According to ML-DFT-r2SCAN, La2Hf3Zr3Si7 in #14 has an absorption of a small sphere in water (700 to 1350 nm) of 5.6 μm²/μm³.
According to ML-r2SCAN+rVV10, Sr3MgTe4 in #217 has a distance to the next conduction band of 0.1 eV.
At the ML-DFT-r2SCAN level, BaVRuAs2 in #119 shows a resistivity times mean free path of 29 ×10⁻¹⁶ Ω m².
According to ML-r2SCAN+U, CdNiAl4O8 in #216 has a largest atomic moment of 1.8 μB.